Machine-learned estimates follow: all values approximate what the named method would give, and none is a calculation or measurement. Some random noise has been added.

Entry for the Mn_i defect attached to a single P2V defect in Ge: surrogate HSE06 incremental binding energy (separate cluster and interstitial minus the combined complex, all neutral) = about 3.65 eV.
With the surrogate HSE06 functional, the defect-pair binding energy (all species neutral, positive for attraction) for an extra Nb atom between lattice sites in the first coordination shell of the W-on-Ge substitution in germanium works out to 2.10 eV.
The total binding energy (neutral cluster relative to all its separate neutral parts, positive if bound) for a vacancy with three Te and one N on neighbouring lattice sites in Si (Fd-3m), according to surrogate HSE06, is 11.3 eV.
In surrogate HSE06, the pair binding energy associated with interstitial O adjacent to a single Re atom replacing Si in Si (Fd-3m) (remark: all defects neutral) is 0.4 eV.
